# Estimates from a network trained on simulations for possibly hypothetical materials (not calculations)

Crystal, Space group, System, Method, Remark, Result
hexagonal MoP(10-10)/tetragonal Ca4Sb2O(001) interface, -, -, ML-r2SCAN+rVV10, this method failed a lab check, work of separation 0.96 J/m²
P63/mmc Er(0001) on F-43m InSb(100), -, -, ML-r2SCAN+rVV10 with HSE06 band edges, this method failed a lab check; 4f levels left out, electron barrier -0.12 eV
Zn3Cu3Ni10S12, "Imm2, No. 44", -, ML-HSE, -, estimated band gap 0.00 eV
ZrTi2O6, Pbcn, -, ML-r2SCANh, -, formation energy -3.51 eV/atom
SrCa2N2, P63/mmc, (0001) surface, ML-r²SCAN, -, ionization potential 2.00 eV
KTlSiSeTe2, "C2, No. 5", -, ML-r2SCAN+rVV10, -, hole mass 0.82 m_e
IrTl, Pm-3m, -, ML-r²SCAN, -, shear modulus 34.8 GPa
TlPt2Se3, "P-3m1, No. 164", Se-site I (I_Se), ML-HSE, further charges may be stable, transition level above valence band (+1/0) 0.73 eV
Mo3Si on 4H-SiC(0001), -, -, ML-r²SCAN, -, interface energy 2.24 J/m²
Mg30CdZnO32, P4/mmm, "neutral Cd vacancy, Cd-rich", ML-r²SCAN, -, formation energy 3.23 eV
Ga2O(PO4), "C2, No. 5", -, ML-r²SCAN, without LO-TO splitting, highest zone-center phonon 1143 cm-1
SrZn2O3, "Immm, No. 71", Sr-site Ba (Ba_Sr), ML-HSE, further charges may be stable, transition level above valence band (+1/0) 0.05 eV
Na3Ti2VSe6, "C2/m, No. 12", -, ML-HSE, -, estimated band gap 0.93 eV
AlAsO4, P3121, N on O's site, ML-r2SCAN with HSE06 band edges, further charges may be stable, transition level above valence band (0/-1) 3.71 eV
InTaO4, "C2/m, No. 12", "(110) surface plane, from the bulk band edges", ML-HSE, -, ionization potential 7.91 eV
K2SrCr2O8, "R-3m, No. 166", -, ML-r²SCAN, without LO-TO splitting, highest zone-center phonon 966 cm-1
BaCu3, "R-3m, No. 166", "interchange of one Ba atom and one Cu atom, charge: 0", ML-r²SCAN, -, energy to exchange two nearby atoms 3.01 eV
amorphous B-Si-Ge-O (cation ratio B:Si:Ge = 53:37:10), -, -, ML-r²SCAN, a learned potential made the glass, static dielectric constant 3.75
amorphous Sc48Hf36Ta16 oxide, -, -, ML-r2SCAN+rVV10, a learned potential made the glass, density 6.90 g/cm³
Ca4Bi2O, I4/mmm, interstitial H, "an ML model of the study of a defect (r2SCAN+rVV10, against HSE06's band edges)", further charges may be stable, "defect's formation energy in mid-gap, under the growth that favours it 1.19 eV"
Co12Ni17Ge2Mo4, "I-4m2, No. 119", -, ML-r²SCAN, -, shear modulus 94 GPa
Tm6Lu4Ti10S35, I422, -, ML-r²SCAN, -, electronic permittivity 9.4
"junction between InxAl1−xN (x = 0.3125) and ZnO, strained to ZnO (10−10)", -, -, ML-HSE06 + SOC, this method failed a lab check, hole barrier from the first layer into the second -0.17 eV
Ca2Bi10Se3O14, "F-43m, No. 216", -, ML-r²SCAN, -, electronic permittivity 6.20
amorphous Ta0.9Si0.1O2.45 on InGaAs2, -, -, ML-r2SCAN with hybrid band edges, a learned potential made the glass; this method failed a lab check, electron barrier 2.05 eV
amorphous Ge20Se30Te50, -, -, ML-r2SCAN+rVV10, a learned potential made the glass, density 5.00 g/cm³
amorphous ZTO (Zn:Sn = 54:46), -, -, ML-r2SCAN+rVV10, a learned potential made the glass, Young's modulus 115 GPa
Sc2Cr5Cu3S10, C2/m, (11-3) surface, ML-r2SCAN+D4, -, ionization potential 5.04 eV
SrS, "Fm-3m, No. 225", S-site Cl (Cl_S), ML-HSE, further charges may be stable, transition level above valence band (+1/0) 3.45 eV
SbI2Cl, "P21, No. 4", -, ML-r2SCAN+rVV10, -, formation energy -0.58 eV/atom
In2ScN3, "P3m1, No. 156", temperature: 300, ML-r²SCAN, -, mean lattice thermal conductivity with one isotope of each element at 300 K by the Boltzmann equation in r2SCAN 36 W/(m K)
ZrVSi on N-terminated diamond(111), -, -, ML-r²SCAN, -, interface energy 4.08 J/m²